Estimated by a model fitted to DFT

## CaF2, Zr_Ca with a neighbouring V_Ca in the 0 charge state, fluorite-type
ML-r2SCAN results
rate-limiting migration barrier: 2.79 eV

## hexagonal La2O3 [P-3m1], C substituting for O directly beside Hf on the La sublattice
surrogate HSE06 results
remark: shallow levels aren't counted
0/-1 thermodynamic level (from VBM): 3.36 eV

## monoclinic Ga2O3, Mn at an interstitial site directly beside an interstitial F atom
ML-HSE06 results
remark: shallow levels aren't counted
0/-1 charge-state transition energy above the VBM: 4.03 eV

## anatase TiO2, single N atom replacing O with the Re_Ti substitutional defect as its nearest neighbour
ML-predicted HSE06 results
charge-conserving binding energy for N_O(+5) + Re_Ti(+3) → N_O–Re_Ti(+8): -1.54 eV